Estimated by a model fitted to DFT

We ran estimated HSE06 on a vacancy of Si next to interstitial Cr in 4H-SiC in P63mc and found that its binding energy (positive if they attract) (v_Si(-2) + Cr_i(0) → v_Si–Cr_i(-2)) is 4.86 eV.

When an arsenic atom occupying an aluminum lattice site paired with a cadmium atom occupying an aluminum lattice site in theta-aluminum oxide in C2/m is calculated with estimated HSE06, the binding energy (positive if they attract) (As_Al(+2) + Cd_Al(0) → As_Al–Cd_Al(+2)) is 0.26 eV.

When a rhenium atom occupying a hafnium lattice site paired with potassium in an interstitial position in polar orthorhombic hafnia in Pca2₁ is calculated with surrogate HSE06, the binding energy (positive if they attract) (Re_Hf(-5) + K_i(+1) → Re_Hf–K_i(-4)) is 1.81 eV.